Estimated by a model fitted to DFT

At the ML-r2SCAN+rVV10 level, a KPrTe₂ (101̄4) (R3̄m)/ZnGeAs₂ (110) (I4̄2d) stack shows an ideal work of separation of 0.47 J/m^2.